Values estimated by a neural network for possibly hypothetical materials (not first-principles results).

Task: estimate the ML-r2SCAN+rVV10 with HSE06 band edges result for I41/amd ZrSiO4(100) on P42/mnm MgH2(100).
Answer: valence offset (film less substrate) -1.69 eV

Task: estimate the ML-r2SCAN+rVV10 result for non-crystalline Hf-Ga-O (cation ratio Hf:Ga = 73:27) (remark: a learned potential made the glass).
Answer: Young's modulus 141 GPa